Surrogate-model predictions

Q: What does estimated r²SCAN give for Sn migration by the vacancy mechanism in CaF2 (space group Fm-3m) (fluorite-type, on Ca's site, paired with a vacancy of Ca, charge 0)?
A: The migration barrier is 2.43 eV.

Q: What does ML-estimated HSE give for a pair made of a selenium substitutional on oxygen and a vacancy on the oxygen sublattice in cubic In<sub>2</sub>O<sub>3</sub> (remark: shallow levels aren't counted)?
A: The (+4/+6) level relative to the valence band maximum is 0.12 eV.

Task: estimate the estimated HSE result for a pair made of a vacancy on the germanium sublattice and the cobalt interstitial in α-quartz GeO<sub>2</sub>.
Answer: binding energy E<sub>b</sub> (positive means attraction) for V<sub>Ge</sub><sup>-3</sup> + Co<sub>i</sub><sup>+1</sup> -> (V<sub>Ge</sub>-Co<sub>i</sub>)<sup>-2</sup> 4.74 eV

Q: What does surrogate HSE give for Re on Ga's site next to Te on O's site in beta-Ga2O3 (space group C2/m)?
A: The binding energy E<sub>b</sub> (positive means attraction) for neutral defects is 0.35 eV.

Task: estimate the ML-r²SCAN result for Mg migration by the interstitial mechanism in SiC (space group P63mc) (4H, charge +2).
Answer: migration barrier 2.41 eV

Task: estimate the ML-predicted HSE result for a pair made of an indium substitutional on silicon and a lanthanum substitutional on silicon in β-Si<sub>3</sub>N<sub>4</sub> (space group P6<sub>3</sub>/m, #176).
Answer: binding energy E<sub>b</sub> (positive means attraction) for In<sub>Si</sub><sup>-1</sup> + La<sub>Si</sub><sup>-1</sup> -> (In<sub>Si</sub>-La<sub>Si</sub>)<sup>-2</sup> -0.61 eV

Q: What does estimated HSE give for a pair made of an arsenic substitutional on titanium and a nitrogen substitutional on oxygen in anatase TiO<sub>2</sub> (space group I4<sub>1</sub>/amd, #141)?
A: The binding energy E<sub>b</sub> (positive means attraction) for neutral defects is 2.51 eV.

Task: estimate the ML-predicted HSE result for Be on C's site next to Be on C's site in C (space group Fd-3m).
Answer: binding energy E<sub>b</sub> (positive means attraction) for Fermi energy at mid-gap 0.98 eV

Task: estimate the ML-HSE result for a pair made of an arsenic substitutional on oxygen and a lanthanum substitutional on indium in InGaZnO<sub>4</sub> (indium gallium zinc oxide) (space group P2/m, #10) (modeled as an ordered alloy).
Answer: binding energy E<sub>b</sub> (positive means attraction) for As<sub>O</sub><sup>+5</sup> + La<sub>In</sub><sup>0</sup> -> (As<sub>O</sub>-La<sub>In</sub>)<sup>+5</sup> 0.28 eV

Q: What does ML-predicted HSE give for a pair made of the copper interstitial and the fluorine interstitial in monoclinic HfO<sub>2</sub> (space group P2<sub>1</sub>/c, #14)?
A: The binding energy E<sub>b</sub> (positive means attraction) for Fermi energy at the conduction band edge is 0.22 eV.

Q: What does surrogate HSE give for Ba on Ga's site next to interstitial Fe in wurtzite GaN (space group P63mc)?
A: The binding energy E<sub>b</sub> (positive means attraction) for Ba<sub>Ga</sub><sup>0</sup> + Fe<sub>i</sub><sup>+2</sup> -> (Ba<sub>Ga</sub>-Fe<sub>i</sub>)<sup>+2</sup> is 1.26 eV.

Q: What does ML-predicted HSE give for Cd on Si's site next to Mg on Si's site in α-quartz SiO2 (space group P3221) (remark: shallow levels aren't counted)?
A: The (−1/0) level's depth below the conduction band minimum is 5.41 eV.

Q: What does ML-estimated r²SCAN give for O migration by the vacancy mechanism in TaC (space group Fm-3m) (rock-salt, on Ta's site, paired with a vacancy of Ta)?
A: The migration barrier is 4.4 eV.

Task: estimate the ML-estimated HSE result for a pair made of a zirconium substitutional on zinc and the fluorine interstitial in wurtzite ZnO.
Answer: binding energy E<sub>b</sub> (positive means attraction) for neutral defects 3.2 eV

Q: What does ML-estimated HSE give for a pair made of a substitutional vanadium dopant and a lattice vacancy in diamond-cubic Ge (remark: shallow levels aren't counted)?
A: The (−2/−1) level relative to the valence band maximum is 0.47 eV.

Q: What does ML-HSE give for Cu on Ga's site next to Li on Ga's site in zinc-blende GaAs (space group F-43m)?
A: The binding energy E<sub>b</sub> (positive means attraction) for Cu<sub>Ga</sub><sup>0</sup> + Li<sub>Ga</sub><sup>-1</sup> -> (Cu<sub>Ga</sub>-Li<sub>Ga</sub>)<sup>-1</sup> is 0.33 eV.

Q: What does ML-HSE give for Y on Zr's site next to interstitial C in monoclinic ZrO2 (space group P21/c)?
A: The binding energy E<sub>b</sub> (positive means attraction) for Fermi energy at the conduction band edge is -0.2 eV.

Task: estimate the ML-r²SCAN result for Cu migration by the interstitial mechanism in MgO (space group Fm-3m) (rock-salt, charge -1).
Answer: migration barrier 0.79 eV

Task: estimate the estimated r²SCAN result for interstitial carbon diffusion in zincblende ZnTe (q=+2).
Answer: migration barrier 0.69 eV

Task: estimate the estimated r²SCAN result for interstitial tin diffusion in orthorhombic Si<sub>2</sub>N<sub>2</sub>O (q=0).
Answer: migration barrier 0.88 eV

Q: What does ML-estimated r²SCAN give for tin-vacancy-assisted migration of tin-site germanium in rutile SnO<sub>2</sub> (q=-4)?
A: The migration barrier is 2.27 eV.

Task: estimate the ML-predicted HSE result for a pair made of a gallium substitutional on nitrogen and an oxygen substitutional on nitrogen in h-BN.
Answer: binding energy E<sub>b</sub> (positive means attraction) for neutral defects 2.76 eV

Q: What does ML-HSE give for a pair made of a lanthanum substitutional on aluminum and the vanadium interstitial in corundum (Al<sub>2</sub>O<sub>3</sub>)?
A: The binding energy E<sub>b</sub> (positive means attraction) for neutral defects is 0.55 eV.

Q: What does surrogate HSE give for a pair made of a hafnium substitutional on gallium and the chromium interstitial in zincblende GaP (space group F-43m, #216)?
A: The binding energy E<sub>b</sub> (positive means attraction) for neutral defects is 0.76 eV.